Learned estimates of DFT results (not simulated directly).

With an ML model of a dielectric-dependent hybrid+SOC, we obtain for the Sr<sub>0.5</sub>Pb<sub>0.5</sub>TiO<sub>3</sub>/LaAl<sub>0.5</sub>In<sub>0.5</sub>O<sub>3</sub> interface, pseudomorphic on LaAl<sub>0.5</sub>Y<sub>0.5</sub>O<sub>3</sub>(001) (remark: this method failed a lab check) a barrier height for electrons going from the first layer to the second layer of 2.61 eV. Calculations on the BaTiO<sub>3</sub>/YIn<sub>0.75</sub>Lu<sub>0.25</sub>O<sub>3</sub> interface, pseudomorphic on AgTaO<sub>3</sub>(001) with an ML model of a dielectric-dependent hybrid+SOC (remark: this method failed a lab check) yield a barrier height for electrons going from the first layer to the second layer of 2.08 eV. With an ML model of a dielectric-dependent hybrid+SOC, we obtain for the LaGa<sub>0.5</sub>Sc<sub>0.5</sub>O<sub>3</sub>/Sr<sub>0.5</sub>Pb<sub>0.5</sub>SnO<sub>3</sub> interface, pseudomorphic on BaSnO<sub>3</sub>(001) (remark: this method failed a lab check) a barrier height for electrons going from the first layer to the second layer of -2.77 eV. With an ML model of a dielectric-dependent hybrid+SOC, we obtain for the PbZr<sub>0.75</sub>Ti<sub>0.25</sub>O<sub>3</sub>/Sr<sub>0.5</sub>Pb<sub>0.5</sub>Hf<sub>0.25</sub>Ti<sub>0.75</sub>O<sub>3</sub> interface, pseudomorphic on PbHf<sub>0.25</sub>Sn<sub>0.75</sub>O<sub>3</sub>(001) (remark: this method failed a lab check) a barrier height for electrons going from the first layer to the second layer of -0.60 eV. With an ML model of a dielectric-dependent hybrid+SOC, we obtain for PbGeO3/LaAlO3 on NaTa0.75Sb0.25O3(001) (remark: this method failed a lab check) a barrier height for electrons going from the first layer to the second layer of 3.72 eV. Calculations on KNb0.75Sb0.25O3/BiInO3 on NdScO3(001) with an ML model of a dielectric-dependent hybrid+SOC (remark: this method failed a lab check) yield a barrier height for electrons going from the first layer to the second layer of 1.24 eV. Calculations on BaHf0.5Ge0.5O3/AgTaO3 on Ba0.5Sr0.5ZrO3(001) with an ML model of a dielectric-dependent hybrid+SOC (remark: this method failed a lab check) yield a barrier height for electrons going from the first layer to the second layer of -2.14 eV. Calculations on La0.5Y0.5Sc0.25In0.75O3/PbSn0.5Ti0.5O3 on NdScO3(001) with an ML model of a dielectric-dependent hybrid+SOC (remark: this method failed a lab check) yield a barrier height for electrons going from the first layer to the second layer of -1.52 eV. Calculations on the BaTiO<sub>3</sub>/K<sub>0.5</sub>Na<sub>0.5</sub>SbO<sub>3</sub> interface, pseudomorphic on NaNbO<sub>3</sub>(001) with an ML model of a dielectric-dependent hybrid+SOC (remark: this method failed a lab check) yield a barrier height for electrons going from the first layer to the second layer of -1.60 eV. With an ML model of a dielectric-dependent hybrid+SOC, we obtain for the PbSnO<sub>3</sub>/K<sub>0.5</sub>Ag<sub>0.5</sub>Ta<sub>0.5</sub>Nb<sub>0.5</sub>O<sub>3</sub> interface, pseudomorphic on NdGaO<sub>3</sub>(001) (remark: this method failed a lab check) a barrier height for electrons going from the first layer to the second layer of -0.47 eV. With an ML model of a dielectric-dependent hybrid+SOC, we obtain for the KNbO<sub>3</sub>/Ba<sub>0.5</sub>Sr<sub>0.5</sub>Zr<sub>0.75</sub>Sn<sub>0.25</sub>O<sub>3</sub> interface, pseudomorphic on BaSnO<sub>3</sub>(001) (remark: this method failed a lab check) a barrier height for electrons going from the first layer to the second layer of 2.67 eV. Calculations on the Sr<sub>0.5</sub>Pb<sub>0.5</sub>Hf<sub>0.25</sub>Sn<sub>0.75</sub>O<sub>3</sub>/BaHf<sub>0.75</sub>Sn<sub>0.25</sub>O<sub>3</sub> interface, pseudomorphic on PbSnO<sub>3</sub>(001) with an ML model of a dielectric-dependent hybrid+SOC (remark: this method failed a lab check) yield a barrier height for electrons going from the first layer to the second layer of 1.06 eV. With an ML model of a dielectric-dependent hybrid+SOC, we obtain for the SrZr<sub>0.5</sub>Ti<sub>0.5</sub>O<sub>3</sub>/LaGa<sub>0.25</sub>Sc<sub>0.75</sub>O<sub>3</sub> interface, pseudomorphic on NdScO<sub>3</sub>(001) (remark: this method failed a lab check) a barrier height for electrons going from the first layer to the second layer of 1.93 eV. With an ML model of a dielectric-dependent hybrid+SOC, we obtain for the YScO<sub>3</sub>/Ca<sub>0.5</sub>Pb<sub>0.5</sub>Sn<sub>0.5</sub>Ti<sub>0.5</sub>O<sub>3</sub> interface, pseudomorphic on Ba<sub>0.5</sub>Pb<sub>0.5</sub>Sn<sub>0.5</sub>Ti<sub>0.5</sub>O<sub>3</sub>(001) (remark: this method failed a lab check) a barrier height for electrons going from the first layer to the second layer of -2.20 eV. With an ML model of a dielectric-dependent hybrid+SOC, we obtain for the Ba<sub>0.5</sub>Pb<sub>0.5</sub>SnO<sub>3</sub>/SrSnO<sub>3</sub> interface, pseudomorphic on KTaO<sub>3</sub>(001) (remark: this method failed a lab check) a barrier height for electrons going from the first layer to the second layer of 0.51 eV. With an ML model of a dielectric-dependent hybrid+SOC, we obtain for β-Al0.5Ga1.5O3/β-Al0.25In0.25Ga1.5O3 on β-Al0.25Ga1.75O3(001) (remark: this method failed a lab check) a barrier height for electrons going from the first layer to the second layer of -0.40 eV. Calculations on La0.5Y0.5ScO3/Ba0.5Sr0.5TiO3 on NaSbO3(001) with an ML model of a dielectric-dependent hybrid+SOC (remark: this method failed a lab check) yield a barrier height for electrons going from the first layer to the second layer of -2.82 eV. Calculations on the NaSbO<sub>3</sub>/PbGeO<sub>3</sub> interface, pseudomorphic on LaGaO<sub>3</sub>(001) with an ML model of a dielectric-dependent hybrid+SOC (remark: this method failed a lab check) yield a barrier height for electrons going from the first layer to the second layer of -0.97 eV. Calculations on the KTaO<sub>3</sub>/LaAlO<sub>3</sub> interface, pseudomorphic on Ba<sub>0.5</sub>Ca<sub>0.5</sub>TiO<sub>3</sub>(001) with an ML model of a dielectric-dependent hybrid+SOC (remark: this method failed a lab check) yield a barrier height for electrons going from the first layer to the second layer of 1.84 eV. Calculations on the Ca<sub>0.5</sub>Pb<sub>0.5</sub>ZrO<sub>3</sub>/PbSnO<sub>3</sub> interface, pseudomorphic on Sr<sub>0.5</sub>Ca<sub>0.5</sub>Zr<sub>0.75</sub>Ti<sub>0.25</sub>O<sub>3</sub>(001) with an ML model of a dielectric-dependent hybrid+SOC (remark: this method failed a lab check) yield a barrier height for electrons going from the first layer to the second layer of -1.75 eV. Calculations on LaScO3/La0.5Bi0.5ScO3 on SrZr0.75Sn0.25O3(001) with an ML model of a dielectric-dependent hybrid+SOC (remark: this method failed a lab check) yield a barrier height for electrons going from the first layer to the second layer of -1.56 eV. Calculations on the BaTiO<sub>3</sub>/K<sub>0.5</sub>Ag<sub>0.5</sub>TaO<sub>3</sub> interface, pseudomorphic on KTaO<sub>3</sub>(001) with an ML model of a dielectric-dependent hybrid+SOC (remark: this method failed a lab check) yield a barrier height for electrons going from the first layer to the second layer of 0.29 eV. Calculations on LaSc0.75In0.25O3/SrZr0.25Hf0.75O3 on Ba0.5Pb0.5Zr0.5Ge0.5O3(001) with an ML model of a dielectric-dependent hybrid+SOC (remark: this method failed a lab check) yield a barrier height for electrons going from the first layer to the second layer of -0.71 eV. Calculations on the β-Al<sub>1.25</sub>In<sub>0.25</sub>Ga<sub>0.5</sub>O<sub>3</sub>/β-(Al<sub>0.75</sub>In<sub>0.25</sub>)<sub>2</sub>O<sub>3</sub> interface, pseudomorphic on β-Al<sub>1.25</sub>Ga<sub>0.75</sub>O<sub>3</sub>(010) with an ML model of a dielectric-dependent hybrid+SOC (remark: this method failed a lab check) yield a barrier height for electrons going from the first layer to the second layer of 0.02 eV.